# ML estimates for known or invented materials (not calculations)

AgZn₂GaS₄ in I4̄, point defect S_Ag, in the growth that favours it most by ML-r²SCAN+rVV10 with HSE06 band edges (remark: further charges may be stable) → formation energy with Fermi level at valence band top (charge -1) 3.23 eV
Tb6NiI10 in P-1 by ML-r²SCAN+rVV10 (remark: 4f levels left out) → estimated least direct gap slope with log volume 2.00 eV
HfS2 in Fd-3m, Te on S's site by ML-HSE06 (remark: further charges may be stable) → transition level below conduction band (+1/0) 0.74 eV
CoFeSnF₆ in C2 by ML-r²SCAN+U shifted to the HSE06 gap → onset of direct absorption at 10 per μm 5.64 eV
MgAlH₅ in Pnma, at 300 K by ML-r²SCAN → heat capacity weighted anharmonic linewidth percent of frequency 2.85
Mg₆Ni₅O₁₅ in P2₁ by ML-r²SCAN+U → distance to the next valence band of its spin 0.006 eV
Ir(111)/Sn-ended 211 MAX-type Zr₂SnC(0001) interface by ML-r²SCAN+rVV10 → spacing 2.29 Å
V3Pt4Sn in C2/m by ML-r²SCAN → interband ε2 (2 eV) 28.9